Machine-learning estimates, not calculations

Q: What does ML-estimated r2SCAN+rVV10 give for Tl(10-10) (P6_3/mmc)/LiPb(10-11) (R-3m)?
A: The work of separation per unit area is 0.92 J/m².

Task: estimate the ML-estimated r2SCAN+rVV10 result for Ir(110) (Fm-3m)/ScB2(0001) (P6/mmm).
Answer: work of separation per unit area 5.76 J/m²

Task: estimate the ML-estimated r2SCAN+rVV10 result for Co2Al9(001) (P2_1/c)/PtIn2(110) (Fm-3m).
Answer: work of separation per unit area 2.26 J/m²

Q: What does ML-estimated r2SCAN+rVV10 give for K2HgO2(001) (I4/mmm)/Ca2GeO4(010) (Pnma)?
A: The work of separation per unit area is 0.84 J/m².

Q: What does ML-estimated r2SCAN+rVV10 give for Pt5Se4(001) (P2_1/c)/TiTc(100) (Pm-3m)?
A: The work of separation per unit area is 2.88 J/m².

Task: estimate the ML-estimated r2SCAN+rVV10 result for Zn(0001) on CaZrO3(001) (orthorhombic perovskite structure) (remark: this method failed a lab check: a work of adhesion's change between two substrates).
Answer: interface separation energy 0.79 J/m²

Task: estimate the ML-estimated r2SCAN+rVV10 result for Co2MnSi(111) (Fm-3m)/Ni3N(0001) (P6_322).
Answer: work of separation per unit area 4.17 J/m²

Q: What does ML-estimated r2SCAN+rVV10 give for Fe(111) (Im-3m)/WS2(0001) (P6_3/mmc) (remark: this method failed a lab check: work of separation)?
A: The work of separation per unit area is 0.99 J/m².

Q: What does ML-estimated r2SCAN+rVV10 give for YZn(110) (Pm-3m)/WC(10-10) (P-6m2)?
A: The work of separation per unit area is 3.5 J/m².

Task: estimate the ML-estimated r2SCAN+rVV10 result for Immm Nb3B4(101) on Fm-3m Pt(110).
Answer: work of separation per unit area 5.42 J/m²

Task: estimate the ML-estimated r2SCAN+rVV10 result for Ru2Si(001) (Pnma)/ScSb(100) (Fm-3m).
Answer: work of separation per unit area 2.15 J/m²

Task: estimate the ML-estimated r2SCAN+rVV10 result for the N-ended Ta2N(−12−11) (ε-Fe2N structure)/CoAl(110) interface (remark: this method has passed no lab check, and failed one on pairs that react).
Answer: interface separation energy 3.6 J/m²

Q: What does ML-estimated r2SCAN+rVV10 give for Mo2B(001) (I4/mcm)/SrMoO4(001) (I4_1/a) (remark: this method failed a lab check: work of separation)?
A: The work of separation per unit area is 1.75 J/m².

Task: estimate the ML-estimated r2SCAN+rVV10 result for LaAlO3(110) (Pm-3m)/Na2Se(110) (Fm-3m).
Answer: work of separation per unit area 0.79 J/m²

Task: estimate the ML-estimated r2SCAN+rVV10 result for Mo3Si(110) (Pm-3n)/Na(110) (Im-3m).
Answer: work of separation per unit area 1.54 J/m²

Q: What does ML-estimated r2SCAN+rVV10 give for Ag(100) (Fm-3m)/KNbO3(100) (Amm2) (remark: this method failed a lab check: work of separation)?
A: The work of separation per unit area is 0.37 J/m².

Q: What does ML-estimated r2SCAN+rVV10 give for Fm-3m Ag(110) on P2/c ScNbO4(010) (remark: this method failed a lab check: work of separation)?
A: The work of separation per unit area is 0.69 J/m².

Q: What does ML-estimated r2SCAN+rVV10 give for MnTiO3(0001) (R-3)/C(111) (Fd-3m)?
A: The work of separation per unit area is 1.35 J/m².

Task: estimate the ML-estimated r2SCAN+rVV10 result for the Hf-ended HfB2(0001) (aluminium diboride structure)/Ta(110) interface (remark: this method has passed no lab check, and failed one on pairs that react).
Answer: interface separation energy 4.96 J/m²

Task: estimate the ML-estimated r2SCAN+rVV10 result for F-43m SiC(110) on Fd-3m Lu2Sn2O7(110).
Answer: work of separation per unit area 1.7 J/m²

Q: What does ML-estimated r2SCAN+rVV10 give for SrMg(111) (Pm-3m)/NbSe2(0001) (P6_3/mmc)?
A: The work of separation per unit area is 1.97 J/m².

Q: What does ML-estimated r2SCAN+rVV10 give for the Ta2C(01−12) (anti-CdI2 structure)/Hf(0001) interface (remark: this method has passed no lab check, and failed one on pairs that react)?
A: The interface separation energy is 4.01 J/m².

Q: What does ML-estimated r2SCAN+rVV10 give for MnPd(001) (P4/mmm)/BaS(100) (Fm-3m) (remark: this method failed a lab check: work of separation)?
A: The work of separation per unit area is 1.01 J/m².

Q: What does ML-estimated r2SCAN+rVV10 give for Ac(111) (Fm-3m)/NiAs(10-11) (P6_3/mmc)?
A: The work of separation per unit area is 2.8 J/m².